ML estimates for materials that may not exist

With ML-r²SCAN+rVV10 with HSE06 band edges, we obtain for a hexagonal Ti(10-11) contact to monoclinic Cu₂GeS₃(010) (remark: this method failed a lab check) an E_c − E_F at the interface of 0.32 eV.

Calculations on a tetragonal Ta₂B(001) contact to tetragonal MgSiAs₂(110), fit 3 with ML-r²SCAN+rVV10 with HSE06 band edges (remark: this method failed a lab check) yield an E_c − E_F at the interface of 0.58 eV.

With ML-r²SCAN+rVV10 with HSE06 band edges, we obtain for a hexagonal HfB₂(11-20) contact to cubic SiC₂N₄(110), fit 2 (remark: this method failed a lab check) an E_c − E_F at the interface of 2.88 eV.

With ML-r²SCAN+rVV10 with HSE06 band edges, we obtain for a bct In(101) contact to rhombohedral RhF₃(0001) (remark: this method failed a lab check) an E_c − E_F at the interface of 1.14 eV.

Calculations on a hexagonal CuS(0001) contact to rhombohedral Sb₂Te₃(0001) with ML-r²SCAN+rVV10 with HSE06 band edges (remark: this method failed a lab check) yield an E_c − E_F at the interface of -0.46 eV.

With ML-r²SCAN+rVV10 with HSE06 band edges, we obtain for a B1 NdSb(100) contact to cubic Rb₂PtCl₆(111) (remark: this method failed a lab check; 4f levels left out) an E_c − E_F at the interface of 0.54 eV.

Calculations on I4/mcm Ta2B(001) on P213 FeSi(110) with ML-r²SCAN+rVV10 with HSE06 band edges (remark: this method failed a lab check) yield an E_c − E_F at the interface of 0.82 eV.

With ML-r²SCAN+rVV10 with HSE06 band edges, we obtain for Pm-3m TiIr3(100) on Pm-3m BaSnO3(110) (remark: this method failed a lab check) an E_c − E_F at the interface of -0.52 eV.

With ML-r²SCAN+rVV10 with HSE06 band edges, we obtain for I4/mcm Ir3Si(001) on F-43m AlP(110) (remark: this method failed a lab check) an E_c − E_F at the interface of 0.72 eV.

With ML-r²SCAN+rVV10 with HSE06 band edges, we obtain for a cubic YSe(100) contact to orthorhombic BaMgF₄(010) (remark: this method failed a lab check) an E_c − E_F at the interface of 1.14 eV.

With ML-r²SCAN+rVV10 with HSE06 band edges, we obtain for Pnma ZrPtGe(001) on F-43m GaP(110) (remark: this method failed a lab check) an E_c − E_F at the interface of 1.14 eV.

Calculations on Cmcm ZrSi2(010) on Pmn21 Cu2CdGeS4(110) with ML-r²SCAN+rVV10 with HSE06 band edges (remark: this method failed a lab check) yield an E_c − E_F at the interface of 0.58 eV.